According to ML-r2SCAN+rVV10 with HSE06 band edges, the Ag(001)/CaWO<sub>4</sub>(112) interface has an n-type Schottky barrier height of 1.19 eV.
According to ML-r2SCAN+rVV10 with HSE06 band edges, the Ru(0001)/β-gallia-structured Ga<sub>2</sub>O<sub>3</sub>(100) interface has an n-type Schottky barrier height of 0.56 eV.
At the ML-r2SCAN+rVV10 with HSE06 band edges level, Pd(111) on Si3N4(10−10) (α-silicon nitride structure) shows an n-type Schottky barrier height of 4.43 eV.
At the ML-r2SCAN+rVV10 with HSE06 band edges level, the Ni(001)/bixbyite-structured In<sub>2</sub>O<sub>3</sub>(110) interface shows an n-type Schottky barrier height of -0.17 eV.
At the ML-r2SCAN+rVV10 with HSE06 band edges level, Ti(0001) on MgAl2O4(001) (spinel structure) shows an n-type Schottky barrier height of 2.18 eV.
At the ML-r2SCAN+rVV10 with HSE06 band edges level, the Re(0001)/Li<sub>2</sub>SiO<sub>3</sub>(100) interface shows an n-type Schottky barrier height of 3.11 eV.
At the ML-r2SCAN+rVV10 with HSE06 band edges level, the Ca(001)/LaPO<sub>4</sub>(010) interface shows an n-type Schottky barrier height of 1.85 eV.
According to ML-r2SCAN+rVV10 with HSE06 band edges, the Tl(0001)/BAs(110) interface has an n-type Schottky barrier height of 1.47 eV.
At the ML-r2SCAN+rVV10 with HSE06 band edges level, the Be(0001)/β-gallia-structured Ga<sub>2</sub>O<sub>3</sub>(010) interface shows an n-type Schottky barrier height of 0.49 eV.
According to ML-r2SCAN+rVV10 with HSE06 band edges, the Cu(001)/LaPO<sub>4</sub>(001) interface has an n-type Schottky barrier height of 3.05 eV.
At the ML-r2SCAN+rVV10 with HSE06 band edges level, the Ta(110)/BaWO<sub>4</sub>(001) interface shows an n-type Schottky barrier height of 1.53 eV.
According to ML-r2SCAN+rVV10 with HSE06 band edges, the W(110)/La<sub>2</sub>O<sub>3</sub>(0001) interface has an n-type Schottky barrier height of 1.45 eV.
At the ML-r2SCAN+rVV10 with HSE06 band edges level, the Al<sub>3</sub>Sc(111)/BaO(110) interface shows an n-type Schottky barrier height of 0.09 eV.
At the ML-r2SCAN+rVV10 with HSE06 band edges level, the Na(110)/LaOBr(001) interface shows an n-type Schottky barrier height of 0.42 eV.
At the ML-r2SCAN+rVV10 with HSE06 band edges level, the Ni(001)/BeAl<sub>2</sub>O<sub>4</sub>(101) interface shows an n-type Schottky barrier height of 4.55 eV.
At the ML-r2SCAN+rVV10 with HSE06 band edges level, the Fe(110)/MgSiN<sub>2</sub>(100) interface shows an n-type Schottky barrier height of 2.91 eV.
At the ML-r2SCAN+rVV10 with HSE06 band edges level, the Cu(001)/Y<sub>2</sub>Si<sub>2</sub>O<sub>7</sub>(110) interface shows an n-type Schottky barrier height of 2.38 eV.
According to ML-r2SCAN+rVV10 with HSE06 band edges, Cr(110) on PbO(001) (litharge structure) has an n-type Schottky barrier height of 0.54 eV.
At the ML-r2SCAN+rVV10 with HSE06 band edges level, the RuAl(110)/NaF(110) interface shows an n-type Schottky barrier height of 3.03 eV.
According to ML-r2SCAN+rVV10 with HSE06 band edges, Sb(0001) on LaOCl(001) (matlockite structure) has an n-type Schottky barrier height of 2.00 eV.
At the ML-r2SCAN+rVV10 with HSE06 band edges level, the Sb(0001)/KCl(110) interface shows an n-type Schottky barrier height of 3.51 eV.
At the ML-r2SCAN+rVV10 with HSE06 band edges level, the Cu(111)/Zr-ended SrZrO<sub>3</sub>(010) interface shows an n-type Schottky barrier height of 2.06 eV.
At the ML-r2SCAN+rVV10 with HSE06 band edges level, CoAl(110) on YAlO3(010) (orthorhombic perovskite structure) shows an n-type Schottky barrier height of 3.83 eV.
At the ML-r2SCAN+rVV10 with HSE06 band edges level, Sb(0001) on SrF2(110) (fluorite structure) shows an n-type Schottky barrier height of 5.05 eV.